This document contains no calculations or measurements, only machine-learned estimates of what each named method would give. Some random noise has been added.

ML-HSE06 | a vacancy decorated with four Ga on adjacent substitutional sites in Si-I | total binding energy (neutral cluster relative to all its separate neutral parts, positive if bound) | 5.4 eV
Q: What is the ML-r²SCAN work of separation after relaxation for Bi(0001) on Mo-terminated cubic perovskite-structured SrMoO$_{3}$(001) with B impurities at 8.2e14 cm⁻² between them (remark: not checked against measurements)? A: 0.73 J/m².
The interfacial work of separation (both surfaces relaxed, impurity retained by the one that binds it more strongly) obtained with ML-r²SCAN for Al-terminated 211 MAX-structured Nb$_{2}$AlC(0001) covered first with S impurities at 1.1e15 cm⁻² and then with Bi(0001) (remark: not checked against measurements) is about 0.1 J/m².
Method: ML-HSE06; property: association energy (neutral pair from neutral constituents, isolated defects minus complex); structure: P on Si's site next to W on Si's site in diamond cubic Si (Fd-3m); value: about 1.9 eV.
We consider an added Li atom on top of the layer immediately neighbouring one vanadium atom in place of a host W atom in 1L WSe$_{2}$, for which the ML-HSE06 neutral-state binding energy is 2.0 eV.
As for the Ag(111)/Ca-terminated orthorhombic perovskite-structured CaSnO$_{3}$(010) boundary decorated with 1/4 ML of Si (remark: not checked against measurements), the work of separation after relaxation with ML-r²SCAN comes out at 1.02 J/m².
Note that the ML-r²SCAN interface segregation energy (lowest-energy interface site minus semiconductor bulk site) for amorphous Al$_{0.8}$Y$_{0.2}$O$_{1.5}$ on Ge(100) with an extra F atom between lattice sites at the interface (remark: an idealized interface; a learned potential made the glass) is -1.83 eV.
Applied to elemental silicon-I containing an extra Li atom between lattice sites attached to the vacancy-dopant cluster BeV (remark: all defects neutral), ML-HSE06 gives the stepwise interstitial binding energy as 1.9 eV.
The best-site segregation energy (interface minus semiconductor interior) for one Ta atom in an interstitial position at the plane of contact between Y$_{3}$Si$_{5}$ and Ge(100) (remark: an idealized interface), according to ML-r²SCAN, is -3.1 eV.
The entry for an overlayer of Ru(0001) on zircon-structured YVO$_{4}$(110) with 2.1e14 atoms/cm² of N at the buried interface (remark: not checked against measurements) records the ML-r²SCAN interfacial work of separation as about 0.6 J/m².
For C on P's site next to interstitial Au in zinc-blende GaP (F-43m), the pair binding energy (neutral pair from neutral constituents, > 0 is attractive) at the ML-HSE06 level of theory is 0.8 eV.
For Ta at an interstitial site at the junction of CoSi and Ge(100) (remark: an idealized interface), we find the ML-r²SCAN best-site segregation energy to be about -3.4 eV.
Q: What is the ML-HSE06 interstitial binding energy (relative to the existing neutral cluster and a distant neutral interstitial, positive if bound) for one Ni atom in an interstitial position added to the B3V complex in diamond cubic Si (Fd-3m)? A: 2.57 eV.
